We used a machine-learned model to estimate what the named method would give for every value below; these are not calculations or measurements. Some random noise has been added.

In this work, the solute segregation energy (energy with the dopant at its preferred interface site less that with it in the semiconductor) for tin on the Ge sublattice at the TiCu$_2$Al/Ge(111) interface (remark: an idealized interface) at the surrogate r²SCAN level is -0.30 eV.
Within the surrogate r²SCAN approximation, the dopant segregation energy (positive if the dopant prefers the semiconductor interior to every interface site) for an interface between amorphous Ta$_{0.7}$La$_{0.3}$O$_{2.2}$ and Si(001) containing arsenic at a site normally held by Si (remark: an idealized interface; a learned potential made the glass) takes the value -0.9 eV.
Next is the interface between W(110) and Hf-terminated orthorhombic perovskite-type SrHfO$_3$(101) containing 9.0 chromium atoms per square nanometre (remark: this method failed a lab check: a work of adhesion's change between two substrates), where surrogate r2SCAN+rVV10 puts the relaxed interfacial work of separation at 2.4 J m-2.
The surrogate HSE value of the full dissociation energy (cost of separating the cluster into a vacancy and individual dopants, all neutral) for a vacancy whose nearest neighbours include one Sn and two As in Ge (germanium) is about 3.7 eV.
Surrogate r2SCAN+rVV10 | the Re(0001)/monoclinic tungsten trioxide-type WO$_3$(010) interface after the addition of an amount of oxygen equivalent to 0.29 ML (remark: this method failed a lab check: a work of adhesion's change between two substrates) | work of separation after relaxation | 1.05 J m-2
